Output of a DFT surrogate for materials that may not exist:

[ML-DFT (r2SCAN)] a-Mg-Sr-O (cation ratio Mg:Sr = 95:5) (remark: a learned potential made the glass): total dielectric constant (electronic + ionic) = 10.2